compound, symmetry, case, functional, remark, result
Pa-3 RuTe₂(110) covered by Im-3m W(100), -, -, ML-r2SCAN+rVV10 with HSE06 band edges, this method failed a lab check, ΦBn -0.29 eV
Rh₁₄Co₇GaZn₇Zr₃, P-6m2, (10-10)-oriented surface, ML-r²SCAN, -, surface energy σ 1.95 J/m²
Pd₈K, I4/mmm, (001)-oriented surface, ML-r²SCAN, -, workfunction 2.31 eV
"Ga–Si–As–Sb glass (61 at.% Ga, 6 at.% Si, 14 at.% As and 19 at.% Sb)", -, -, an ML model of a learned potential, -, density 5.00 g/cm^3
P6₂22 NbGe₂(0001)/C2/m CuAl(11-2) junction, -, -, ML-r2SCAN+rVV10, this method failed a lab check, work of separation (WoS) 2.91 J/m²
amorphous Si52Ca48 oxynitride with 31% N, -, -, ML-r²SCAN, a learned potential made the glass, static dielectric constant 10.5
CdS₀.₁₂₅Se₀.₈₇₅–Hg₀.₂₅Zn₀.₇₅Te heterointerface on a (001) GaSb substrate, -, -, ML-HSE06 with spin–orbit coupling, this method failed a lab check, conduction band step from CdS₀.₁₂₅Se₀.₈₇₅ to Hg₀.₂₅Zn₀.₇₅Te 0.82 eV
"Mo–Ge glass (89 at.% Mo and 11 at.% Ge, 3.102 g/cc)", -, -, ML-r2SCAN+rVV10, a learned potential made the glass, E_form 0.46 eV/atom
amorphous La71Cu29 oxide, -, -, ML-r2SCAN+rVV10, a learned potential made the glass, Young's modulus 78 GPa
GaInAu₅, P4/mmm, (112)-oriented surface, ML-r²SCAN, -, workfunction 4.75 eV
Hf-terminated SrHfO₃(101) covered by Pt₃Sn(111), -, -, ML-r2SCAN+rVV10 with HSE06 band edges, -, ΦBn 3.24 eV
Nb3Pt on O-terminated diamond(001), -, -, ML-r²SCAN, -, interfacial energy -3.52 J/m²
Hf dissolved in Ti at 650 K, -, -, ML-r²SCAN, -, intergranular segregation free energy -0.14 eV
NbMn₃O₈, P2/m, (102)-oriented surface, ML-r2SCAN+rVV10, -, workfunction 6.47 eV
Dy on top of ZnO(0001), -, -, ML-r²SCAN, -, interfacial energy -7.10 J/m²
BaY2Si2S8, Cc, -, ML-r2SCANh, -, static k value 12.4
Fm-3m KF(100)/Fd-3m C(111) interface, -, -, ML-r2SCAN+rVV10 with HSE06 band edges, -, valence band step from C to KF -0.69 eV
HfGe₂ on top of ZnO(10-10), -, -, ML-r2SCAN with HSE06 band edges, this method failed a lab check, ΦBn -0.39 eV
ZnWO₄(010) covered by V(110), -, -, ML-r2SCAN+rVV10, this method failed a lab check, interfacial cleavage energy 2.58 J/m²
Tc in W at 800 K, -, -, ML-r²SCAN, -, intergranular segregation free energy -0.59 eV
Ni₇Cd₂, C2/m, -, ML-r²SCAN, -, plasma energy ħω_p 4.66 eV
Hg0.25Zn0.4375Cd0.3125Se/Al0.25Ga0.75As0.4375Sb0.5625 on In0.5625Al0.4375P(001), -, -, ML-HSE06 with spin–orbit coupling, this method failed a lab check, valence band step from Al₀.₂₅Ga₀.₇₅As₀.₄₃₇₅Sb₀.₅₆₂₅ to Hg₀.₂₅Zn₀.₄₃₇₅Cd₀.₃₁₂₅Se -1.05 eV
Ga₄Ni₃, R-3m, -, "ML-r2SCAN, quasi-harmonic to first order", -, r2SCAN-calculated average linear thermal expansivity at T = 300 K 13.6 10⁻⁶/K
AuCu on top of InAlAs₂(001), -, -, ML-r2SCAN with HSE06 band edges, this method failed a lab check, ΦBn 0.67 eV
P2₁/c BaO₂H₂(10-1) covered by I4/m Hf₅Te₄(110), -, -, ML-r2SCAN+rVV10 with HSE06 band edges, this method failed a lab check, ΦBn 1.93 eV
"amorphous Si-Y-O-N (cation ratio Si:Y = 63:37, N/(N+O) = 0.36)", -, -, ML-r²SCAN, a learned potential made the glass, E_form -2.53 eV/atom
Li2HfS3, C2/m, -, ML-HSE, -, predicted bandgap energy 2.59 eV
CsAgBrCl, P-1, -, ML-r2SCAN+rVV10, -, hole mass 2.36 m_e
Cu₄La₃Sr₃SeO₁₀, P2₁/m, -, ML-r²SCAN, without LO-TO splitting, top zone-centre optical mode 618 cm-1
ordered LiSn₀.₅Si₀.₅S₂, Fmm2, "(110)-oriented surface, from the bulk band edges", ML-r2SCAN+rVV10, -, ionization potential (IP) 5.41 eV
Sc₃ErSi₂, P6/mmm, "neutral vacancy on the Si sublattice (VSi), Si-rich", ML-r²SCAN, -, formation enthalpy 3.18 eV
TiNb, Pm-3m, (100)-oriented surface, ML-r²SCAN, -, workfunction 3.53 eV